Task: estimate the ML-r2SCAN+rVV10 result for NbCs$_{3}$S$_{4}$ in #62.
Answer: electron effective mass m* 2.61 m0

Q: What does ML-r2SCAN+rVV10 give for La3NCl6 in Pbca?
A: The electron effective mass m* is 17.6 m0.

Q: What does ML-r2SCAN+U give for K$_{2}$MnCl$_{4}$·2H$_{2}$O in #121?
A: The electron effective mass m* is 0.45 m0.

Q: What does ML-r2SCAN+U give for Pd$_{2}$BeCs$_{2}$O$_{6}$ in #12?
A: The electron effective mass m* is 2.06 m0.

Task: estimate the ML-r2SCAN+rVV10 result for Ag$_{3}$Ga$_{2}$CrZrS$_{7}$ in #4.
Answer: electron effective mass m* 3.4 m0

Task: estimate the ML-HSE06 with spin-orbit coupling where it matters result for Cr$_{2}$MnK$_{2}$Se$_{6}$ in #12.
Answer: electron effective mass m* 1.09 m0

Task: estimate the ML-r2SCAN+U result for AlBO3 in P-1.
Answer: electron effective mass m* 0.66 m0

Task: estimate the ML-r2SCAN+U result for NiCr$_{3}$O$_{6}$H$_{6}$Br$_{2}$ in #166.
Answer: electron effective mass m* 7.5 m0

Q: What does ML-r2SCAN give for AgLu$_{3}$K$_{10}$F$_{20}$ in #1?
A: The electron effective mass m* is 0.71 m0.

Q: What does ML-r2SCAN+U give for Be$_{2}$Pa$_{3}$Na$_{2}$K$_{3}$O$_{12}$ in #38?
A: The electron effective mass m* is 18.1 m0.

Task: estimate the ML-r2SCAN result for Na4CuTaO6 in C2.
Answer: electron effective mass m* 14.2 m0

Q: What does ML-r2SCAN+rVV10 give for Rb2Ce2NpO6 in C2/m?
A: The electron effective mass m* is 3.7 m0.

Task: estimate the ML-r2SCAN+U result for CoNiY$_{2}$O$_{6}$ in #198.
Answer: electron effective mass m* 2.9 m0

Q: What does ML-r2SCAN+rVV10 give for Eu$_{2}$(Se$_{4}$O$_{4}$)$_{2}$(Se$_{2}$O$_{4}$)·4H$_{2}$O in #14?
A: The electron effective mass m* is 5.4 m0.

Q: What does ML-r2SCAN give for Zn3Ge3Bi3NO12 in R-3m?
A: The electron effective mass m* is 0.77 m0.

Task: estimate the ML-r2SCAN+U result for Cu$_{2}$Be$_{2}$Mn$_{2}$Y$_{2}$O$_{9}$ in #176.
Answer: electron effective mass m* 1.08 m0

Task: estimate the ML-r2SCAN result for MnAlIO6 in P-31c.
Answer: electron effective mass m* 0.57 m0

Task: estimate the ML-r2SCAN+rVV10 result for In$_{2}$Ba$_{3}$Se$_{6}$ in #15.
Answer: electron effective mass m* 0.42 m0

Task: estimate the ML-r2SCAN result for BiAgP$_{2}$S$_{6}$ in #11.
Answer: electron effective mass m* 0.76 m0

Task: estimate the ML-r2SCAN+U result for MnHfAs$_{2}$O$_{8}$ in #12.
Answer: electron effective mass m* 0.52 m0

Q: What does ML-r2SCAN give for Bi$_{2}$Zn$_{3}$Na$_{6}$F$_{18}$ in #9?
A: The electron effective mass m* is 2.18 m0.

Q: What does ML-r2SCAN+rVV10 give for In$_{2}$Sc$_{2}$Ge$_{3}$O$_{12}$ in #1?
A: The electron effective mass m* is 0.39 m0.

Task: estimate the ML-r2SCAN+rVV10 result for Be$_{9}$As$_{2}$P$_{4}$ in #58.
Answer: electron effective mass m* 0.35 m0

Task: estimate the ML-r2SCAN+rVV10 result for LiPbHoSe3 in P-1.
Answer: electron effective mass m* 0.58 m0

Task: estimate the ML-r2SCAN result for NaSbO$_{3}$ in #12.
Answer: electron effective mass m* 0.42 m0

Task: estimate the ML-r2SCAN+rVV10 result for ScRb$_{2}$SbTe$_{4}$ in #10.
Answer: electron effective mass m* 0.45 m0

Task: estimate the ML-r2SCAN result for FrRb2ZnH5 in I4/mcm.
Answer: electron effective mass m* 0.62 m0

Q: What does ML-r2SCAN give for HfAl$_{2}$Ba$_{3}$O$_{8}$ in #164?
A: The electron effective mass m* is 0.88 m0.

Task: estimate the ML-r2SCAN result for HfGeF$_{8}$ in #66.
Answer: electron effective mass m* 1.08 m0

Q: What does ML-r2SCAN give for SrCa2Cl8 in P4/mnc?
A: The electron effective mass m* is 3.0 m0.

Q: What does ML-r2SCAN give for Ta$_{2}$Ce$_{3}$CaP$_{4}$N$_{4}$ in #9?
A: The electron effective mass m* is 13.4 m0.

Task: estimate the ML-r2SCAN+U result for W$_{3}$Fe$_{8}$Ti$_{6}$Sr$_{9}$O$_{36}$ in #1.
Answer: electron effective mass m* 2.45 m0